hafnium aluminum silicon oxide glass (Al/(Hf+Al+Si) = 0.08, Si/(Hf+Al+Si) = 0.04) was studied in ML-r²SCAN with HSE06's shift (remark: a learned potential made the glass; this method failed a lab check), where its estimated Tauc gap equals 5.55 eV.

Zn–Si–Te glass (29 at.% Zn, 24 at.% Si and 47 at.% Te) was studied in ML-r²SCAN with HSE06's shift (remark: a learned potential made the glass; this method failed a lab check), where its estimated Tauc gap equals 1.31 eV.

Within ML-r²SCAN with HSE06's shift, La-Ba-Hf-O-N glass (cation ratio La:Ba:Hf = 37:32:31, N/(N+O) = 0.95) (remark: a learned potential made the glass; this method failed a lab check) is found to have an estimated Tauc gap of 2.68 eV.

aluminum bismuth oxide glass (Al₀.₇₅Bi₀.₂₅O₁.₅) was studied in ML-r²SCAN with HSE06's shift (remark: a learned potential made the glass; this method failed a lab check), where its estimated Tauc gap equals 4.11 eV.

PbHfOx glass (Pb:Hf = 72:28) was studied in ML-r²SCAN with HSE06's shift (remark: a learned potential made the glass; this method failed a lab check), where its estimated Tauc gap equals 2.84 eV.

TaZrSiOx glass (Ta:Zr:Si = 63:28:9) was studied in ML-r²SCAN with HSE06's shift (remark: a learned potential made the glass; this method failed a lab check), where its estimated Tauc gap equals 4.80 eV.

amorphous Hf66Mg17Zr17 oxide was studied in ML-r²SCAN with HSE06's shift (remark: a learned potential made the glass; this method failed a lab check), where its estimated Tauc gap equals 5.42 eV.

Within ML-r²SCAN with HSE06's shift, Si-B-Lu-Mg-O-N glass (cation ratio Si:B:Lu:Mg = 42:27:22:9, N/(N+O) = 0.42) (remark: a learned potential made the glass; this method failed a lab check) is found to have an estimated Tauc gap of 4.79 eV.

Within ML-r²SCAN with HSE06's shift, TiSrZrOx glass (Ti:Sr:Zr = 47:32:21) (remark: a learned potential made the glass; this method failed a lab check) is found to have an estimated Tauc gap of 4.51 eV.

Within ML-r²SCAN with HSE06's shift, Si-Ca-O-N glass (cation ratio Si:Ca = 69:31, N/(N+O) = 0.31) (remark: a learned potential made the glass; this method failed a lab check) is found to have an estimated Tauc gap of 5.41 eV.

Hf-Mg-O-N glass (cation ratio Hf:Mg = 77:23, N/(N+O) = 0.43) was studied in ML-r²SCAN with HSE06's shift (remark: a learned potential made the glass; this method failed a lab check), where its estimated Tauc gap equals 3.45 eV.

PBOx glass (P:B = 74:26) was studied in ML-r²SCAN with HSE06's shift (remark: a learned potential made the glass; this method failed a lab check), where its estimated Tauc gap equals 7.50 eV.